At the ML-r²SCAN level, PtRuSrP2 in I-4m2, tetragonal shows a shear modulus G of 40.8 GPa.